Machine-learning estimates

We ran ML-r²SCAN+rVV10 with HSE06 band edges on the CaCN2(01-12)/CdTe(100) heterointerface and found that its valence-band offset (film minus the substrate) is -1.14 eV. We ran ML-r²SCAN+rVV10 with HSE06 band edges on the tetragonal GeO2(110)/TaON(100) heterointerface and found that its valence-band offset (film minus the substrate) is -0.82 eV. When the Ag2O3(010)/t-ZrO2(100) heterointerface, fit 2 is calculated with ML-r²SCAN+rVV10 with HSE06 band edges, the valence-band offset (film minus the substrate) is 0.21 eV. We ran ML-r²SCAN+rVV10 with HSE06 band edges on the TiO2(110) (P42/mnm)/ScAlN2(010) [wurtzite (10-10)] heterointerface, fit 2 and found that its valence-band offset (film minus the substrate) is -1.56 eV. We ran ML-r²SCAN+rVV10 with HSE06 band edges on the CaCd2As2(0001)/Ag5SbS4(010) heterointerface and found that its valence-band offset (film minus the substrate) is 1.04 eV. When the MgF2(110)/PbSe(110) heterointerface is calculated with ML-r²SCAN+rVV10 with HSE06 band edges, the valence-band offset (film minus the substrate) is -6.27 eV. We ran ML-r²SCAN+rVV10 with HSE06 band edges on the CrCl3(0001)/GeSe(100) heterointerface and found that its valence-band offset (film minus the substrate) is -3.17 eV. We ran ML-r²SCAN+rVV10 with HSE06 band edges on the LaOBr(001)/KMgF3(100) heterointerface and found that its valence-band offset (film minus the substrate) is 1.20 eV. We ran ML-r²SCAN+rVV10 with HSE06 band edges on the Bi2S3(100)/Ga2Se3(010) heterointerface and found that its valence-band offset (film minus the substrate) is -0.98 eV. We ran ML-r²SCAN+rVV10 with HSE06 band edges on the BaZnO2(0001)/trigonal SiO2(10-10) heterointerface, fit 2 and found that its valence-band offset (film minus the substrate) is 2.35 eV. We ran ML-r²SCAN+rVV10 with HSE06 band edges on I4/mmm Ba4As2O(001) on F-43m BP(110) and found that its valence-band offset (film minus the substrate) is 0.88 eV. We ran ML-r²SCAN+rVV10 with HSE06 band edges on the cubic CuI(110)/Cu2SiS3(010) heterointerface and found that its valence-band offset (film minus the substrate) is 0.18 eV. We ran ML-r²SCAN+rVV10 with HSE06 band edges on the Te2O5(001)/Nb2O5(100) heterointerface and found that its valence-band offset (film minus the substrate) is 0.12 eV. We ran ML-r²SCAN+rVV10 with HSE06 band edges on Fm-3m HfO2(110) on Pn-3m SiC2N4(110) and found that its valence-band offset (film minus the substrate) is 0.14 eV. When the BaHfN2(001)/Sr3P4(100) heterointerface is calculated with ML-r²SCAN+rVV10 with HSE06 band edges, the valence-band offset (film minus the substrate) is 0.23 eV. When the BaSe(100)/La2O2S(0001) heterointerface is calculated with ML-r²SCAN+rVV10 with HSE06 band edges, the valence-band offset (film minus the substrate) is 0.78 eV.